Estimates for ideal, clean interfaces

Calculations on the Sr(111)–diamond-structured C(001) interface with estimated r2SCAN+rVV10 (remark: this method failed its lab check) yield a work of separation of 1.99 J/m².